Rough figures, taken from calculations and perturbed at random.

We consider the In0.25Ga0.75N/GaN(0001) heterostructure with an interfacial N atom replaced by C (2.85×10¹⁴/cm²), for which the approximate r²SCAN segregation energy from bulk GaN is -0.17 eV.
The short answer is that the approximate r²SCAN GB segregation energy E_seg per defect for the S-doped Cu Σ9(114) grain boundary (small-volume substitutional site) is about 0.04 eV.
When Zr on Sc's site next to interstitial H in cubic Sc2O3 (Ia-3) is treated with approximate HSE06, the complex binding energy for Fermi level at the host's own trapped hole's level (> 0 is attractive) is -0.52 eV.
For Be migration by the vacancy mechanism in GaSb (F-43m, zinc-blende, on Ga's site, paired with a vacancy of Ga, charge -4) (remark: The guest and the vacancy have formal charges of one sign, so they may repel, and be kept together only by the definition), the approximate r²SCAN highest TS energy among impurity hops is 1.9 eV.
